Lu₄Si₃S₁₂ (space group P2₁/c, monoclinic) was studied in ML-r2SCAN shifted to the HSE06 gap, where its onset of direct absorption at 10 per μm equals 4.13 eV.